Mn3VZn2InO12 in C2/m, #12 by ML-r²SCAN+U -> elastic stiffness constant C66 58 GPa
Y2Ga2Se3O3 in Fddd, #70, T = 300 K by ML-r²SCAN+rVV10 -> phonon thermal conductivity parallel to c 1.9 W/(m·K)